Machine-learned estimates follow: all values approximate what the named method would give, and none is a calculation or measurement. Some random noise has been added.

The ML-r²SCAN data give the interfacial dopant segregation energy for the F_i defect located at the Si(001)/CuTe boundary (remark: an idealized interface) as about -1.43 eV.
As for the Li (bcc)/Ge(111) heterointerface hosting the Al_i defect (remark: an idealized interface), the segregation energy with ML-r²SCAN comes out at about -2.5 eV.
Evaluating the dopant segregation energy (positive if the dopant prefers the semiconductor interior to every interface site) for Pd at an interstitial site at the interface of Si(111) with an overlayer of NbAl3 (remark: an idealized interface) with ML-r²SCAN gives about -1.8 eV.
ML-r²SCAN puts the segregation energy (final minus initial energy as the dopant leaves the semiconductor interior for the best interface site) for a single Al interstitial at the interface of SiGe(001) with an overlayer of Pt2Si (remark: an idealized interface) at about -1.8 eV.
For the segregation energy per atom (most stable interface position minus a position inside the semiconductor) of one Nb atom in an interstitial position in the interfacial region of a-Lu2O3/Ge(001) (remark: an idealized interface; a learned potential made the glass), ML-r²SCAN yields about -4.5 eV.
The bulk-to-interface transfer energy (dopant energy at the best interface site minus that in the semiconductor) for a single Se atom replacing Si located at the Si(111)/Yb3Ge5 (AlB2 type with ordered vacancies) boundary (remark: an idealized interface), according to ML-r²SCAN, is -1.7 eV.
The entry for an interstitial Ta atom at the Si(111) face beneath a layer of Ni2B (remark: an idealized interface) records the ML-r²SCAN dopant segregation energy as -2.01 eV.
Within the ML-r²SCAN approximation, the bulk-to-interface segregation energy for a single Zr interstitial at the interface between a-SrO and SiGe(001) (remark: an idealized interface; a learned potential made the glass) takes the value about -3.06 eV.
What does ML-r²SCAN give for the segregation energy (best interface site versus semiconductor bulk, negative values favour pile-up) of the Yb/Si(001) interface with one Mg atom in place of a host Si atom (remark: an idealized interface)? about -3.1 eV.
The ML-r²SCAN functional places the dopant segregation energy (best interface site relative to the semiconductor interior, negative if the interface is preferred) for one Zr atom in an interstitial position sitting between the Hf5Si3 film and the Si(111) surface (remark: an idealized interface) at -2.5 eV.
Next is the S_i defect at the buried interface of CuTe-covered Si(001) (remark: an idealized interface), where ML-r²SCAN puts the best-site segregation energy at -1.3 eV.
The ML-r²SCAN prediction for the interfacial dopant segregation energy of the Ir2Si (Co2Si type)/Si(110) interface with the B-on-Si substitution (remark: an idealized interface) is -0.2 eV.
The energy of segregation (dopant at the optimal interface site minus dopant in the semiconductor) obtained with ML-r²SCAN for an interstitial Fe atom at the buried interface of Pd (fcc)-covered Si(110) (remark: an idealized interface) is -2.33 eV.
The interface segregation energy (lowest-energy interface site minus semiconductor bulk site) for the Co_i defect placed at the a-La0.8Si0.2O1.6-on-Si(001) interface (remark: an idealized interface; a learned potential made the glass), according to ML-r²SCAN, is about -0.5 eV.
For the interfacial segregation energy (energy at the preferred interface site, taking the semiconductor interior as zero) for the Cr_i defect at the interface of Tl on SiGe(110) (remark: an idealized interface), the ML-r²SCAN value is about -0.93 eV.
